Estimates from a network trained on simulations for real and hypothetical materials (not first-principles results).

crystal & space group & theory & atomic volume [Å^3/atom] \\
\hline
Ru₄Sr₇C₉ & No. 12 & ML-r2SCAN & 19.3 \\
Au₂₁Ir₅Mn₁₄ & No. 147 & ML-r2SCAN & 16.4 \\
ScFe₉ & No. 10 & ML-r2SCAN & 12.8 \\
MnZn₄O₅ & No. 160 & ML-r2SCAN+U & 12.1 \\
AlPaCa₇Li₃F₄₄ & No. 63 & ML-r2SCAN & 13.9 \\
K4PtSn5Si4 & I4mm & ML-r2SCAN+rVV10 & 30.2 \\
Cu₉Zn₅TaCa₉ & No. 8 & ML-r2SCAN & 20.9 \\
Zr₂MnTl₂Se₆ & No. 12 & ML-r2SCAN+rVV10 & 27.3 \\